Machine-learning estimates, not calculations

film of RuO2 (110) on KI (100); ML-estimated r2SCAN+rVV10 (remark: this method failed a lab check: work of separation); work per unit area to separate the interface into two free surfaces 0.6 J m⁻²
film of NdCd (100) on PbI2 (0001); ML-estimated r2SCAN+rVV10 (remark: this method failed a lab check: work of separation); work per unit area to separate the interface into two free surfaces 1.1 J m⁻²